# A fitted model's guesses for known or invented materials (not first-principles results)

With ML-r2SCAN+rVV10, we obtain for Ta8AsS (C2/m) a ħω_p of 2.92 eV.
With ML-DFT-r2SCAN, we obtain for Au9Fe3TiTaMg2 (P21/c) a ħω_p of 3.21 eV.
With ML-r2SCAN+rVV10, we obtain for B4AlBi2 (Cmmm) a ħω_p of 6.05 eV.
With ML-r2SCAN, from the Fermi surface, we obtain for Ir4Al (I4/m) a mean free-carrier plasma frequency ωpl of 3.72 eV.